Surrogate-model predictions

ML-predicted HSE gives the Si_B–Ga_N complex in hexagonal boron nitride a binding energy (positive if they attract) (Ga_N(-2) + Si_B(-1) → Ga_N–Si_B(-3)) of 0.67 eV. estimated HSE gives Cd on Ga's site next to interstitial Mn in zinc-blende GaP (F-43m) a binding energy (positive if they attract) (Cd_Ga(-1) + Mn_i(0) → Cd_Ga–Mn_i(-1)) of 0.21 eV. ML-HSE gives Re on La's site next to interstitial N in rhombohedral LaAlO3 (R-3c) a binding energy (positive if they attract) (Fermi level at the valence band's top) of -1.03 eV. ML-r²SCAN gives N migration by the vacancy mechanism in NiSi (Pnma) (orthorhombic, on Ni's site, paired with a vacancy of Ni) a migration barrier of 2.37 eV. estimated HSE gives the Oᵢ–Beᵢ complex in α-stannous oxide a binding energy (positive if they attract) (between neutral defects) of 1.83 eV. ML-estimated HSE predicts that the Lu_Si–K_Zr complex in zirconium orthosilicate (I4₁/amd) has a binding energy (positive if they attract) (between neutral defects) of 1.07 eV. ML-HSE gives the Feᵢ–Cuᵢ complex in alpha-germanium (remark: shallow levels aren't counted) a transition level above valence band (+2/+1) of 0.19 eV. estimated HSE predicts that the Coᵢ–Ga_O complex in rutile stannic oxide (P4₂/mnm) (remark: shallow levels aren't counted) has a transition level above valence band (+3/+2) of 1.27 eV. estimated HSE gives the Hf_Sr–Fe_Ti complex in tetragonal strontium titanium oxide (I4/mcm) a binding energy (positive if they attract) (Fe_Ti(0) + Hf_Sr(+2) → Fe_Ti–Hf_Sr(+2)) of 0.14 eV. estimated HSE gives Ag on Ge's site next to interstitial H in α-quartz GeO2 (P3121) a binding energy (positive if they attract) (between neutral defects) of 5.37 eV. ML-estimated HSE gives the Niᵢ–C_Ga complex in wurtzite gallium(III) nitride (P6₃mc) (remark: shallow levels aren't counted) a transition level above valence band (+3/+2) of 0.41 eV. estimated HSE gives Na on Hf's site next to a vacancy of Hf in HfO2 (Pca21) a binding energy (positive if they attract) (between neutral defects) of 1.53 eV. ML-estimated r²SCAN predicts that Se migration by the interstitial mechanism in WS2 (P63/mmc) (bulk 2H, charge +1) has a migration barrier of 0.9 eV. ML-predicted HSE predicts that P on C's site next to Sb on C's site in C (Fd-3m) has a binding energy (positive if they attract) (P_C(0) + Sb_C(+1) + 2 e⁻ → P_C–Sb_C(-1)) of 0.76 eV. surrogate HSE gives P on Si's site next to interstitial Cr in diamond cubic Si (Fd-3m) a binding energy (positive if they attract) (Fermi level at mid-gap) of -0.44 eV. surrogate HSE predicts that migration of the Na interstitial in yttrium(III) oxide (Ia-3) (bixbyite, q=+1) has a migration barrier of 1.32 eV. ML-HSE predicts that the Clᵢ–La_Be complex in wurtzite beryllia (P6₃mc) (remark: shallow levels aren't counted) has a transition level above valence band (+1/0) of 4.85 eV. ML-predicted HSE predicts that the Be_Zr–Be_Hf complex in HZO (Pc) (compositionally ordered alloy) (remark: shallow levels aren't counted) has a transition level above valence band (+1/0) of 0.71 eV. ML-HSE gives a vanadium interstitial defect neighboring a Si monovacancy in β-silicon carbide a binding energy (positive if they attract) (v_Si(0) + vanadium_i(+1) → v_Si–vanadium_i(+1)) of 4.18 eV. estimated r²SCAN gives P migration by the vacancy mechanism in Al2O3 (C2/m) (θ-phase, on O's site, paired with a vacancy of O, charge -1) a migration barrier of 4.31 eV. ML-estimated HSE gives the Oᵢ–C_S complex in molybdenite (molybdenum(IV) sulfide) (P6₃/mmc) a binding energy (positive if they attract) (Fermi level at the conduction band's bottom) of 0.66 eV. ML-estimated HSE gives the Y_Ca–Ge_Ca complex in cubic calcium fluoride (remark: shallow levels aren't counted) a transition level above valence band (-1/-3) of 8.96 eV. ML-estimated HSE predicts that the Si_Ga–Be_In complex in IGZO (P2/m) (compositionally ordered alloy) (remark: shallow levels aren't counted) has a transition level above valence band (+2/+1) of 0.16 eV. estimated r²SCAN gives Pt migration by the interstitial mechanism in HfSiO4 (I41/amd) (zircon-type, charge +1) a migration barrier of 0.84 eV.